Machine-learning estimates, not calculations

crystal	symmetry	system	method	remark	result
monoclinic ZrO2	P21/c	Y_Zr-Cr_i pair	ML-predicted HSE06	shallow levels aren't counted	ε(0/-1) − E_V 4.16 eV
HfZrO4	Pc	Sr_Zr-Sr_Zr pair, an ordered alloy	ML-predicted HSE06	shallow levels aren't counted	transition level above valence band (+1/0) 0.66 eV
zinc-blende GaP	-	Te on the P site next to W substituting for Ga	ML-predicted HSE06	shallow levels aren't counted	thermodynamic +1/0 level above the valence band 1.4 eV
zinc-blende SiC	-	Sn on Si's site next to interstitial F	surrogate HSE06	shallow levels aren't counted	location of ε(+1/-1) above the valence band edge 0.71 eV
BN	F-43m	nearest-neighbor pair of interstitial N and a K interstitial	estimated HSE06	shallow levels aren't counted	thermodynamic +2/+1 level above the valence band 0.43 eV
diamond cubic Si	Fd-3m	Mg on Si's site next to interstitial Na	ML-predicted HSE06	shallow levels aren't counted	position of the 0/-1 level above the VBM 0.26 eV
HfO2	Pca21	Ti on the Hf sublattice as a nearest neighbour of Ca occupying one Hf site	ML-estimated HSE06	shallow levels aren't counted	transition level above valence band (-3/-4) 5.57 eV
rutile GeO2	-	first-neighbour pair formed by Li at a site normally held by Ge and the Si-on-Ge substitution	estimated HSE06	shallow levels aren't counted	transition level above valence band (0/-1) 0.96 eV
hexagonal La2O3	P-3m1	1NN complex of a single C atom replacing La with an interstitial Co atom	surrogate HSE06	shallow levels aren't counted	transition level for -2/-3 relative to the VBM 4.02 eV
β-Ga2O3	-	complex of boron at a gallium site and copper substituting for gallium	ML-estimated HSE06	shallow levels aren't counted	transition level above valence band (-1/-2) 2.89 eV
cassiterite (SnO2)	-	single Fe interstitial with P substituting for Sn as its nearest neighbour	ML-HSE06	shallow levels aren't counted	transition level for +3/+2 relative to the VBM 1.74 eV
β-Si3N4	P63/m	Zn substituting for Si and an interstitial H atom side by side	ML-predicted HSE06	shallow levels aren't counted	0/-1 thermodynamic level (from VBM) 0.68 eV
bulk 2H-MoS2	-	one As atom in place of a host S atom and Se occupying one S site on neighbouring sites	ML-estimated HSE06	shallow levels aren't counted	energy of the 0/-1 transition above the valence band top 0.37 eV
α-quartz SiO2	-	nearest-neighbour configuration of substitutional Sc on the Si site and substitutional As on the Si site	estimated HSE06	shallow levels aren't counted	thermodynamic +1/0 level above the valence band 0.56 eV
antiferrodistortive SrTiO3	-	nearest-neighbor pair of a Fe interstitial and Sn at a Sr site	estimated HSE06	shallow levels aren't counted	location of ε(+5/+4) above the valence band edge 0.96 eV
bixbyite In2O3	-	interstitial Cu next to interstitial O	ML-predicted HSE06	shallow levels aren't counted	transition level above valence band (+2/+1) 1.31 eV
wurtzite AlN	-	Ga on the N sublattice and Zn at a site normally held by Al side by side	surrogate HSE06	shallow levels aren't counted	ε(+3/+1) above the valence band maximum 1.58 eV
α-Al2O3	R-3c	complex of substitutional W on the Al sublattice and a vacant O site	estimated HSE06	shallow levels aren't counted	-2/-3 charge-state transition energy above the VBM 7.45 eV
zinc-blende CdTe	-	Ge_Cd-In_Cd pair	ML-estimated HSE06	shallow levels aren't counted	ε(+3/+1) referenced to the valence band edge 0.56 eV
zinc-blende InP	F-43m	extra, interstitial C atom beside a Lu_In substitution	ML-predicted HSE06	shallow levels aren't counted	transition level above valence band (0/-1) 1.24 eV
alpha-SnO	P4/nmm	Si on the Sn site paired with a Cr atom at an interstitial site	ML-estimated HSE06	shallow levels aren't counted	transition level above valence band (+2/+1) 0.56 eV
wurtzite BeO	-	Br_O-Sr_Be complex	surrogate HSE06	shallow levels aren't counted	position of the -1/-3 level above the VBM 9.19 eV
cubic GaAs	-	Mo on the Ga sublattice immediately neighbouring Cu substituting for Ga	ML-HSE06	shallow levels aren't counted	transition level above valence band (-1/-2) 1.27 eV
cubic Y2O3	Ia-3	K_Y-Si_Y pair	ML-estimated HSE06	shallow levels aren't counted	transition level for +2/+1 relative to the VBM 0.43 eV
wurtzite ZnO	-	Ge-on-Zn substitution adjacent to a single N interstitial	surrogate HSE06	shallow levels aren't counted	+2/+1 charge-state transition energy above the VBM 0.43 eV
wurtzite GaN	-	vacant Ga site beside the Ga vacancy	ML-predicted HSE06	shallow levels aren't counted	transition level for -3/-4 relative to the VBM 2.67 eV
zinc-blende ZnSe	-	Sn substituting for Zn paired with a single Al atom replacing Zn at nearest-neighbour distance	ML-estimated HSE06	shallow levels aren't counted	location of ε(+3/+1) above the valence band edge 1.22 eV
anatase TiO2	-	complex of lithium replacing a titanium atom and a fluorine atom at an interstitial site	ML-HSE06	shallow levels aren't counted	location of ε(-1/-2) above the valence band edge 1.47 eV
2H-WS2	P63/mmc	W at a S site next to Y substituting for W	surrogate HSE06	shallow levels aren't counted	0/-1 ionization level above the VBM 0.47 eV
cubic diamond (C)	-	nearest-neighbour configuration of In at a site normally held by C and the C interstitial	ML-predicted HSE06	shallow levels aren't counted	+1/0 charge-state transition energy above the VBM 1.5 eV
C-type Sc2O3	-	complex of As at an O site and N at an O site	estimated HSE06	shallow levels aren't counted	transition level above valence band (0/-2) 3.43 eV